Approximate values: calculated results with some random noise added.

In the case of Cu_i at the Al0.25Ga0.75N/GaN(0001) heterointerface (areal density 2.85 × 10¹⁴ cm⁻²), the partition energy E_part (in Al0.25Ga0.75N − in GaN) from approximate r2SCAN meta-GGA is 0.0 eV.
Property: relative solute energy in bulk Si0.75Ge0.25 (solute in bulk Si taken as zero); system: Li as an interstitial at the interface of Si0.75Ge0.25 on Si(110) (1.19×10¹⁴ per cm²) (remark: the alloy is an ordered stand-in); approximate r2SCAN meta-GGA value: -0.1 eV.
Note on Se_N at the In0.25Ga0.75N/GaN(0001) interface (areal density 2.85 × 10¹⁴ cm⁻²): partition energy E_part (in In0.25Ga0.75N − in GaN) with approximate r2SCAN meta-GGA is -0.34 eV.
Approximate r2SCAN meta-GGA predicts the partition energy E_part (in AlN − in GaN) for O_N at the AlN/GaN(0001) interface (areal density 2.85 × 10¹⁴ cm⁻²) to be 0.62 eV.
Method: approximate HSE06 hybrid DFT; property: partition energy E_part (in In0.5Al0.5P − in In0.5Ga0.5P); structure: Te_P at the In0.5Al0.5P/In0.5Ga0.5P(001) interface (areal density 1.55 × 10¹⁴ cm⁻²); value: about 0.10 eV.
With approximate r2SCAN meta-GGA, the relative solute energy in bulk Si0.5Ge0.5 (solute in bulk Ge taken as zero) for substitutional Sb on Ge or Si sites at the Si0.5Ge0.5/Ge(001) interface (areal density 1.55 × 10¹⁴ cm⁻²) (remark: the alloy is an ordered stand-in) is -0.11 eV.
The short answer is that the approximate r2SCAN meta-GGA partition energy E_part (in AlN − in GaN) for C_N at the AlN/GaN(0001) interface (areal density 2.85 × 10¹⁴ cm⁻²) is 1.20 eV.
Evaluating the partition energy E_part (in Al0.25Ga0.75As − in GaAs) for N_As at the Al0.25Ga0.75As/GaAs(001) interface (areal density 1.56 × 10¹⁴ cm⁻²) with approximate HSE06 hybrid DFT gives -0.3 eV.
Approximate HSE06 hybrid DFT predicts the partition energy E_part (in In0.5Al0.5As − in In0.5Ga0.5As) for C_As at the In0.5Al0.5As/In0.5Ga0.5As(001) interface (areal density 1.44 × 10¹⁴ cm⁻²) to be -0.13 eV.
What does approximate r2SCAN meta-GGA give for the partitioning energy (bulk Ge minus bulk Si) of interstitial sodium at the interface of germanium grown on (001)-oriented silicon (areal density 1.69 × 10¹⁴ cm⁻²)? -0.21 eV.
For the partition energy E_part (in In0.25Ga0.75N − in GaN) for Cd replacing Ga or In at the interface of In0.25Ga0.75N grown on GaN(0001) (areal density 2.85 × 10¹⁴ cm⁻²) (remark: a nearly equal site gives another shift), the approximate r2SCAN meta-GGA value is about -0.25 eV.
Applied to As_N at the In0.25Ga0.75N/GaN(0001) interface (areal density 2.85 × 10¹⁴ cm⁻²), approximate r2SCAN meta-GGA gives the partition energy E_part (in In0.25Ga0.75N − in GaN) as -0.30 eV.
As for thallium substituted for germanium or silicon at the interface of Si0.75Ge0.25 grown on Si(110) (areal density 1.19 × 10¹⁴ cm⁻²) (remark: the alloy is an ordered stand-in), the relative solute energy in bulk Si0.75Ge0.25 (solute in bulk Si taken as zero) with approximate r2SCAN meta-GGA comes out at about -0.15 eV.
Within the approximate HSE06 hybrid DFT approximation, the partition energy E_part (in In0.5Ga0.5P − in GaAs) for Al in place of Ga or In at the interface of In0.5Ga0.5P on GaAs(001) (1.56×10¹⁴ per cm²) takes the value -0.18 eV.
Property: relative solute energy in bulk Si0.5Ge0.5 (solute in bulk Si taken as zero); system: gallium substituted for germanium or silicon at the interface of Si0.5Ge0.5 grown on Si(111) (areal density 1.95 × 10¹⁴ cm⁻²) (remark: the alloy is an ordered stand-in); approximate r2SCAN meta-GGA value: -0.31 eV.
